About these data: all values are estimated by a machine-learned model of the named method and are neither calculated nor measured. Some random noise has been added.

For reference, the ML-estimated HSE06 defect-defect binding energy for La on the B sublattice with an interstitial Ti atom as its nearest neighbour in BN (F-43m) (remark: all defects neutral) is 1.7 eV.
We consider the Ir(111)/polar orthorhombic hafnia-type HfO2(110) stack with S at a dose of 1.2e15 cm^-2 between the layers (remark: not checked against measurements), for which the ML-estimated r2SCAN relaxed work of separation is 0.4 J/m².
For a pair of adjacent defects in SrTiO3 (I4/mcm) comprising a single Re atom replacing Ti and Sb at a site normally held by O, the ML-estimated HSE06 pairing energy (isolated neutral defects minus neutral pair, positive if bound) is 1.22 eV.
In ML-estimated r2SCAN+rVV10, the relaxed separation energy per unit area associated with a film of RuAl(110) on β-gallia-type Al2O3(100) with C at a coverage of 0.62 ML at the interface (remark: this method failed a lab check: a work of adhesion's change between two substrates) is 0.33 J/m2.
When a single Mo interstitial where IrO2 (rutile type) meets Si(110) (remark: an idealized interface) is treated with ML-estimated r2SCAN, the interface segregation energy (referenced to the dopant inside the semiconductor, negative if the best interface site attracts it) is -1.4 eV.
Applied to the Sn(100)/C40-type TaSi2(10-11) junction incorporating Ti impurities at 1.1e15 cm⁻² (remark: this method has passed no lab check, and failed one on pairs that react), ML-estimated r2SCAN+rVV10 gives the relaxed interfacial work of separation as 3.3 J/m².
ML-estimated r2SCAN segregation energy (energy change on moving the dopant from inside the semiconductor to its most stable interface site) for substitutional Zn on the Si site at the plane of contact between Be (hcp) and SiGe(001) (remark: an idealized interface): -1.00 eV.
With exchange and correlation described by ML-estimated HSE06, the total neutral-cluster binding energy for the C2Be2V cluster in Ge (Fd-3m) is about 1.37 eV.
With the ML-estimated HSE06 functional, the neutral binding energy (referenced to the two isolated neutral defects, positive if pairing is favoured) for the F_Si substitutional defect and the Te-on-Si substitution side by side in Si (Fd-3m) works out to 2.38 eV.
Checked the ML-estimated r2SCAN solute segregation energy (energy with the dopant at its preferred interface site less that with it in the semiconductor) for the W_i defect at the interface of Gd5Si3 (relaxed from COD 1533596) on Si(111) (remark: an idealized interface) and got -3.35 eV.
For Si (Fd-3m) containing the Mo_i defect attached to a single BeV defect, we find the ML-estimated HSE06 incremental binding energy (separate cluster and interstitial minus the combined complex, all neutral) to be about 2.8 eV.
Within the ML-estimated HSE06 approximation, the binding energy (energy released when two neutral defects form a neutral pair) for an interstitial Na atom and Zr at an interstitial site in adjacent positions in the Ge (Fd-3m) lattice takes the value about 1.08 eV.
Turning to an extra Cl atom between lattice sites located at the Ge(110)/Tl boundary (remark: an idealized interface), the ML-estimated r2SCAN best-site segregation energy (interface minus semiconductor interior) amounts to -3.74 eV.
For the nearest-neighbour pair of Co at an interstitial site and Ti occupying one Hf site in polar orthorhombic HfO2, the binding energy (neutral pair relative to its separate neutral parts, positive if bound) expected from ML-estimated HSE06 is 2.0 eV.
At the ML-estimated HSE06 level, the pair stabilization energy (energy saved by combining two neutral defects into a neutral complex) for Fe at an interstitial site as a nearest neighbour of P at a site normally held by Ge in germanium is 1.1 eV.
This section concerns a film of Mo(110) on Sr-ended SrHfO3(101) (orthorhombic perovskite structure) with F at an areal density of 4.5 nm^-2 at the interface (remark: this method failed a lab check: a work of adhesion's change between two substrates), whose work of adhesion (energy per area to part the interface into relaxed surfaces, leaving the impurity where the energy is lower) in ML-estimated r2SCAN+rVV10 is 0.94 J/m2.
Property: segregation energy per atom (most stable interface position minus a position inside the semiconductor); system: substitutional Se on the Si site where Hf2Ga (relaxed from COD 1524524) meets SiGe(001) (remark: an idealized interface); ML-estimated r2SCAN value: -3.2 eV.
The ML-estimated HSE06 value of the interstitial detachment energy (cost of moving the added interstitial far from the cluster, all species neutral) for Mn at an interstitial site attached to the dopant-decorated vacancy N2V in silicon is 2.3 eV.
